A fitted model's guesses.

According to an ML model of a learned potential, non-crystalline Ga₄₃Si₄₅Sb₁₂ (at.%) has a density (d) of 4.44 g/cc.
At the ML model of a learned potential level, non-crystalline Ga₁₀Ge₄₁Se₄₉ (at.%) shows a density (d) of 4.72 g/cc.